formula & theory & remark & electron barrier [eV] \\
\hline
Sn(101)/monolayer GaSe contact & ML-r2SCAN+rVV10 with HSE06 band edges & this method failed a lab check & 0.8 \\
1T-TaSe2/monolayer ZrSe3 contact & ML-r2SCAN+rVV10 with HSE06 band edges & this method failed a lab check & 0.5 \\
Bi(01-12)/monolayer PdS2 contact & ML-r2SCAN+rVV10 with HSE06 band edges & this method failed a lab check & 0.5 \\
In(001)/monolayer GeSe contact & ML-r2SCAN+rVV10 with HSE06 band edges & this method failed a lab check & 0.8 \\
TaN(100)/monolayer SnO contact & ML-r2SCAN+rVV10 with HSE06 band edges & this method failed a lab check & 1.5 \\
monolayer ZrS3 on Re(0001) & ML-r2SCAN+rVV10 with HSE06 band edges & this method failed a lab check & 0.1 \\
monolayer PdS2 on TaN(100) & ML-r2SCAN+rVV10 with HSE06 band edges & this method failed a lab check & 1.0 \\
Mg(10-10)/monolayer WSSe (Se side down) contact & ML-r2SCAN+rVV10 with HSE06 band edges & this method failed a lab check & 0.6 \\
monolayer GaSe on Ru(0001) & ML-r2SCAN+rVV10 with HSE06 band edges & this method failed a lab check & 0.9 \\
Al(110)/monolayer SnS2 contact & ML-r2SCAN+rVV10 with HSE06 band edges & this method failed a lab check & 0.9 \\
Ir(111)/monolayer arsenene contact & ML-r2SCAN+rVV10 with HSE06 band edges & this method failed a lab check & 0.9 \\
Cu(110)/monolayer HfSe2 contact & ML-r2SCAN+rVV10 with HSE06 band edges & this method failed a lab check & 0.2 \\
Td-WTe2/monolayer WSi2N4 contact & ML-r2SCAN+rVV10 with HSE06 band edges & this method failed a lab check & 1.6 \\
1T-TaSe2/monolayer α-In2Se3 (tetrahedral In down) contact & ML-r2SCAN+rVV10 with HSE06 band edges & this method failed a lab check & 0.9 \\
TiTe2/monolayer SnSe2 contact & ML-r2SCAN+rVV10 with HSE06 band edges & this method failed a lab check & 0.2 \\
Pt(110)/monolayer SnO contact & ML-r2SCAN+rVV10 with HSE06 band edges & this method failed a lab check & 2.2 \\
TaC(100)/monolayer Bi2Te3 contact & ML-r2SCAN+rVV10 with HSE06 band edges & this method failed a lab check & -0.9 \\
NiSi2(110)/monolayer ZrNCl contact & ML-r2SCAN+rVV10 with HSE06 band edges & this method failed a lab check & 0.3 \\
MoSi2(110)/monolayer Bi2Se3 contact & ML-r2SCAN+rVV10 with HSE06 band edges & this method failed a lab check & -0.8 \\
HfSiS/monolayer Bi2Se3 contact & ML-r2SCAN+rVV10 with HSE06 band edges & this method failed a lab check & -0.6 \\
ZrSiS/monolayer WSSe (Se side down) contact & ML-r2SCAN+rVV10 with HSE06 band edges & this method failed a lab check & 1.6 \\
Nb2CS2/monolayer antimonene contact & ML-r2SCAN+rVV10 with HSE06 band edges & this method failed a lab check & 1.6 \\
HfTe2/monolayer WSSe (Se side down) contact & ML-r2SCAN+rVV10 with HSE06 band edges & this method failed a lab check & 1.5 \\
As(01-12)/monolayer phosphorene contact & ML-r2SCAN+rVV10 with HSE06 band edges & this method failed a lab check & 0.6 \\